amorphous Fe0.86Co0.07P0.07 by ML-DFT (r2SCAN) (remark: a learned potential made the glass) -> energy of formation from the elements 0.0 eV atom⁻¹
amorphous Te0.63S0.22As0.15 by ML-r2SCAN+rVV10 (remark: a learned potential made the glass) -> energy of formation from the elements 0.1 eV atom⁻¹
amorphous Sn0.7Hf0.15Al0.08In0.07O1.93 by ML-r2SCAN+rVV10 (remark: a learned potential made the glass) -> energy of formation from the elements -2.1 eV atom⁻¹
amorphous Pb0.64Ba0.17Bi0.11Te0.08O1.14 by ML-r2SCAN+rVV10 (remark: a learned potential made the glass) -> energy of formation from the elements -1.5 eV atom⁻¹